Predictions of a model fitted to DFT:

solid solution of tin in gold at a temperature of 550 K by ML-r2SCAN meta-GGA → GB segregation free energy -0.34 eV
monoclinic Co<sub>4</sub>GaGeAs<sub>2</sub> in Pm by ML-HSE06 hybrid DFT → estimated energy gap 0.00 eV
WGe<sub>2</sub>(110)/PdS<sub>2</sub> monolayer by ML-r2SCAN+rVV10 → rigid work of separation 1.50 J m⁻²
monoclinic Rb<sub>2</sub>C<sub>2</sub>O<sub>4</sub>(010) slab in P2<sub>1</sub>/c by ML-r2SCAN+rVV10 → ionization potential 4.90 eV